Q: What does ML-r2SCAN meta-GGA give for AlBaNi6 in P4/mmm?
A: The S-wave velocity V_S is 2.54 km/s.

Q: What does ML-r2SCAN+rVV10 give for BaAgP in P-6m2?
A: The S-wave velocity V_S is 2.45 km/s.

Q: What does ML-r2SCAN+rVV10 give for C10H12Cl2N2Si in C2/c?
A: The S-wave velocity V_S is 1.70 km/s.

Task: estimate the ML-r2SCAN meta-GGA result for YBeAl in P-6m2.
Answer: S-wave velocity V_S 4.31 km/s

Task: estimate the ML-r2SCAN meta-GGA result for W7Ti in Im-3m.
Answer: S-wave velocity V_S 2.78 km/s

Task: estimate the ML-r2SCAN meta-GGA result for sodium metaphosphate in Pm-3m.
Answer: S-wave velocity V_S 5.71 km/s

Q: What does ML-r2SCAN meta-GGA give for Ga4Mg12CaSr in P4/mmm?
A: The S-wave velocity V_S is 3.04 km/s.

Q: What does ML-r2SCAN meta-GGA give for Al4Zn in R-3m?
A: The S-wave velocity V_S is 3.15 km/s.

Q: What does ML-r2SCAN meta-GGA give for IrHf3Y3Ge2 in P-62m?
A: The S-wave velocity V_S is 2.25 km/s.

Q: What does ML-r2SCAN meta-GGA give for Au2Pt7CoGa2 in P4/nmm?
A: The S-wave velocity V_S is 1.77 km/s.

Task: estimate the ML-r2SCAN meta-GGA result for Na3Ti4O8 in Pbcn.
Answer: S-wave velocity V_S 4.30 km/s

Q: What does ML-r2SCAN meta-GGA give for Na4Si2Te3O3 in Pnma?
A: The S-wave velocity V_S is 2.03 km/s.